# Learned estimates of DFT results for known or invented materials (not simulated directly)

Calculations on a (10-11)-oriented surface of HfNb3C2As2 [No. 156] with ML-r2SCAN yield a surface energy σ of 2.00 J m-2.
With ML-r2SCAN, we obtain for a (110)-oriented surface of cobalt diphosphide [No. 58] a surface energy σ of 1.59 J m-2.